## LaNiIrSb₂ in #129
ML-r2SCAN results
reflectivity at the bottom of the spectral dip: 39.8 %

## V₃Zn₆Ga₃Ni₄Rh₆ in #107
ML-r2SCAN results
reflectivity at the bottom of the spectral dip: 54.0 %

## LaZn₂Ga₆ in #191
ML-r2SCAN results
reflectivity at the bottom of the spectral dip: 70.8 %

## Y₉Mg₁₈Ta₃Ge₃Pd₄ in #156
ML-r2SCAN results
reflectivity at the bottom of the spectral dip: 52.5 %